Output of a DFT surrogate for known or invented materials:

Mg₁₄NiTa (Amm2, No. 38); ML-r²SCAN; N(E_F) 0.422 per eV per atom
TiNi₄Ga₃ (Im3̄m, No. 229); ML-r²SCAN; N(E_F) 0.532 per eV per atom
Nb₂V₄Fe₄CoTe (F4̄3m, No. 216); ML-r²SCAN; N(E_F) 0.73 per eV per atom
Ga₁₄Ag₇Pt₂₂ (P4, No. 75); ML-r²SCAN; N(E_F) 0.250 per eV per atom
Ca5Zn4Sn (P4/mmm); ML-r²SCAN; N(E_F) 0.547 per eV per atom
Sc₂₀Ni₄Ru₆C₂N₃ (R3̄m, No. 166); ML-r²SCAN; N(E_F) 0.626 per eV per atom
Ba₂Ni₂Sn₂As (C2/m, No. 12); ML-r²SCAN; N(E_F) 0.551 per eV per atom
AsW₂Zn₂ (I4/mmm, No. 139); ML-r²SCAN; N(E_F) 0.344 per eV per atom